1. Cu2ZnSiTeS3 (Cm), substitutional Ag impurity at the Cu site: an ML model of the study of a defect (r2SCAN, against HSE06's band edges) (remark: further charges may be stable) defect formation energy at mid-gap under the most favorable growth conditions 0.3 eV
2. Ge2SSe (R3m), substitutional N impurity at the Se site, under the most favorable growth conditions for the defect: ML-r2SCAN+rVV10 with HSE06 band edges (remark: further charges may be stable) E_form (EF at midgap) 1.7 eV
3. BeGaAlO4 (Imma), La interstitial: an ML model of the study of a defect (r2SCAN, against HSE06's band edges) (remark: further charges may be stable) defect formation energy at mid-gap under the most favorable growth conditions 7.5 eV
4. SnTe3O8 (Ia-3), interstitial H, in the growth that favours it most: ML-r2SCAN with HSE06 band edges (remark: further charges may be stable) E_form (EF at midgap) 0.3 eV
5. Cs2BaSrI6 (P21/c), Sr-site vacancy, under the most favorable growth conditions for the defect: ML-r2SCAN with HSE06 band edges (remark: further charges may be stable) E_form (EF at midgap) 0.7 eV
6. Ca4As2O (I4/mmm), Be interstitial: an ML model of the study of a defect (r2SCAN, against HSE06's band edges) (remark: further charges may be stable) defect formation energy at mid-gap under the most favorable growth conditions 1.3 eV
7. AgGaS2 (Pna21), substitutional Nb impurity at the Ga site: an ML model of the study of a defect (r2SCAN, against HSE06's band edges) (remark: further charges may be stable) defect formation energy at mid-gap under the most favorable growth conditions 1.6 eV
8. Sr3In2P4 (Pnnm), H interstitial: an ML model of the study of a defect (r2SCAN+rVV10, against HSE06's band edges) (remark: further charges may be stable) defect formation energy at mid-gap under the most favorable growth conditions 1.0 eV
9. NaAlSiO4 (Pna21), Si on Al's site, in the growth that favours it most: ML-r2SCAN with HSE06 band edges (remark: further charges may be stable) E_form (EF at midgap) -0.8 eV
10. In2S3 (Cc), interstitial S, in the growth that favours it most: ML-r2SCAN with HSE06 band edges (remark: further charges may be stable) E_form (EF at midgap) 1.1 eV
11. SrO2 (I41/acd), O self-interstitial: an ML model of the study of a defect (r2SCAN, against HSE06's band edges) (remark: further charges may be stable) defect formation energy at mid-gap under the most favorable growth conditions 1.0 eV
12. ZnGeSbAs (Cc), Ga on Ge's site, in the growth that favours it most: ML-r2SCAN+rVV10 with HSE06 band edges (remark: further charges may be stable) E_form (EF at midgap) -0.1 eV
13. AgInS2 (P63mc), Ga interstitial, under the most favorable growth conditions for the defect: ML-r2SCAN with HSE06 band edges (remark: further charges may be stable) E_form (EF at midgap) 1.2 eV
14. Sr3SnSe4 (Cmmm), substitutional Bi impurity at the Se site: an ML model of the study of a defect (r2SCAN+rVV10, against HSE06's band edges, with one trapped carrier's self-interaction removed) (remark: further charges may be stable) defect formation energy at mid-gap under the most favorable growth conditions 1.7 eV
15. CdZn3Se4 (P-43m), H interstitial: an ML model of the study of a defect (r2SCAN, against HSE06's band edges) (remark: further charges may be stable) defect formation energy at mid-gap under the most favorable growth conditions 1.8 eV
16. Ag3AuTeS (I213), S antisite on the Te site, under the most favorable growth conditions for the defect: ML-r2SCAN with HSE06 band edges (remark: further charges may be stable) E_form (EF at midgap) 0.1 eV
17. KBiCdCl6 (P-31c), substitutional Ni impurity at the K site: an ML model of the study of a defect (r2SCAN+rVV10, against HSE06's band edges) (remark: further charges may be stable) defect formation energy at mid-gap under the most favorable growth conditions 1.1 eV
18. Sr2PtZrO6 (Fm-3m), O self-interstitial, under the most favorable growth conditions for the defect: ML-r2SCAN with HSE06 band edges (remark: further charges may be stable) E_form (EF at midgap) 2.7 eV
19. CsIn7S9 (Pmmn), substitutional Mg impurity at the In site, under the most favorable growth conditions for the defect: ML-r2SCAN+rVV10 with HSE06 band edges (remark: further charges may be stable) E_form (EF at midgap) 0.8 eV
20. Ca5ZnO6 (C2/m), Zn-site vacancy, under the most favorable growth conditions for the defect: ML-r2SCAN with HSE06 band edges (remark: further charges may be stable) E_form (EF at midgap) 0.0 eV
21. Pr5Si2O8(SeO3)3F (P-1), substitutional Pt impurity at the Pr site, under the most favorable growth conditions for the defect: ML-r2SCAN with HSE06 band edges (remark: further charges may be stable) E_form (EF at midgap) 2.4 eV
22. orthorhombic PbHfO3 (Pbam), O-site vacancy, under the most favorable growth conditions for the defect: ML-r2SCAN with HSE06 band edges (remark: further charges may be stable) E_form (EF at midgap) 1.1 eV
23. barylite-1O (BaBe2Si2O7), substitutional Li impurity at the Be site, under the most favorable growth conditions for the defect: ML-r2SCAN with HSE06 band edges (remark: further charges may be stable) E_form (EF at midgap) -0.4 eV
24. Be4TeSe3 (R3m), Te-site vacancy, under the most favorable growth conditions for the defect: ML-r2SCAN+rVV10 with HSE06 band edges (remark: further charges may be stable) E_form (EF at midgap) 2.6 eV
25. Na2YWO4(PO4) (Ibca), W-site vacancy, under the most favorable growth conditions for the defect: ML-r2SCAN with HSE06 band edges (remark: further charges may be stable) E_form (EF at midgap) 5.6 eV
26. LuGa11Al4P16 (I-42m), H interstitial: an ML model of the study of a defect (r2SCAN+rVV10, against HSE06's band edges) (remark: further charges may be stable) defect formation energy at mid-gap under the most favorable growth conditions 1.8 eV
27. Cu3PSe2S2 (Pmn21), substitutional Mn impurity at the Cu site: an ML model of the study of a defect (r2SCAN, against HSE06's band edges) (remark: further charges may be stable) defect formation energy at mid-gap under the most favorable growth conditions 1.0 eV
28. Tl3SbS3 (R3m), N on S's site, in the growth that favours it most: ML-r2SCAN+rVV10 with HSE06 band edges (remark: further charges may be stable) E_form (EF at midgap) 3.0 eV
29. SbAs2P3O9 (Pmma), P-site vacancy, under the most favorable growth conditions for the defect: ML-r2SCAN+rVV10 with HSE06 band edges (remark: further charges may be stable) E_form (EF at midgap) 3.6 eV
30. Ac(CN2)F (P21/m), F vacancy: an ML model of the study of a defect (r2SCAN+rVV10, against HSE06's band edges) (remark: further charges may be stable) defect formation energy at mid-gap under the most favorable growth conditions 0.2 eV
31. TiO2 (P21/c), Ag interstitial: an ML model of the study of a defect (r2SCAN, against HSE06's band edges) (remark: further charges may be stable) defect formation energy at mid-gap under the most favorable growth conditions 5.0 eV
32. GaN (P63mc), interstitial H: an ML model of the study of a defect (r2SCAN, against HSE06's band edges) (remark: further charges may be stable) defect formation energy at mid-gap under the most favorable growth conditions 2.0 eV